Estimates, from a fitted model

For each compound: ML-estimated volume per atom [Å³ per atom]; ML-estimated highest optical phonon frequency [cm⁻¹]; ML-estimated point of fusion [kelvin]; ML-estimated Debye temperature [K]
C5H4ON4BrCl = 12.74, 3400, 407, 220
RbEr0.85Nd0.15O2 = 17.12, 510, 2077, 346
LiC4O2N2H3S = 11.21, 2900, 551, 295
ZnCoV2O7 [P21/c, #14] = 11.71, 920, 1272, 432
Sr8Mn3O9 = 16.82, 430, 1843, 373
Ho2GeSO4 = 14.33, 780, 1838, 374
Li5H7(S2O9)2 = 10.22, 2900, 598, 401
Re4I8O9 = 25.4, 880, 722, 144